Estimates, from a fitted model

# ML-estimated unit-cell parameter c [Å]; ML-estimated bulk modulus B [GPa]
NiTiHo (P4/nmm) = 5.2 85
Pt3Sm4Si (R32) = 8.7 99
ordered BiGa0.5In0.5 (I-42d) = 12.2 44.7
Li17Ho2 (R-3m) = 12.2 15.0
La3NaSnS7 (P63) = 7.1 54
MgGa2H2 (P-3m1) = 5.1 45.0
Pt7In2Cs4 (R-3m) = 16.0 48.7
LiFeF4 (I41/a) = 10.1 62